a (010)-oriented Fe3Ni surface [Immm, No. 71] was studied in ML-r2SCAN+rVV10, where its surface energy γ equals 2.75 J/m^2. Within ML-r2SCAN, a (10-1)-oriented Ir2Ga6Se surface [P2_1/c, No. 14] is found to have a surface energy γ of 0.86 J/m^2. Within ML-r2SCAN, a (110)-oriented Al15InAg16Se24S8 surface [P1, No. 1] is found to have a surface energy γ of 0.45 J/m^2. a (001)-oriented Al2Lu2ZnHg3Cs4Te12 surface [C2, No. 5] was studied in ML-r2SCAN, where its surface energy γ equals 0.19 J/m^2. a (023)-oriented RuMg2Ga surface [Cmcm, No. 63] was studied in ML-r2SCAN, where its surface energy γ equals 1.14 J/m^2. a (001)-oriented Pd6CaSb surface [P4/mmm, No. 123] was studied in ML-r2SCAN, where its surface energy γ equals 1.23 J/m^2. Within ML-r2SCAN, a (21-31)-oriented Ni4YbB surface [P6/mmm, No. 191] is found to have a surface energy γ of 2.10 J/m^2. Within ML-r2SCAN, a (010)-oriented Al3Co surface [Pnma, No. 62] is found to have a surface energy γ of 1.68 J/m^2. a (0001)-oriented Bi4Te3S3 surface [R3m, No. 160] was studied in ML-r2SCAN+rVV10, where its surface energy γ equals 0.15 J/m^2. Within ML-r2SCAN+U, a (101)-oriented CoYB2O6 surface [P2_12_12_1, No. 19] is found to have a surface energy γ of 1.33 J/m^2. Within ML-r2SCAN, a (11-20)-oriented Cr3Mg3LuTe8 surface [R3m, No. 160] is found to have a surface energy γ of 0.49 J/m^2. Within ML-r2SCAN+rVV10, a (110)-oriented BaSiP2 surface [I-42d, No. 122] is found to have a surface energy γ of 0.80 J/m^2.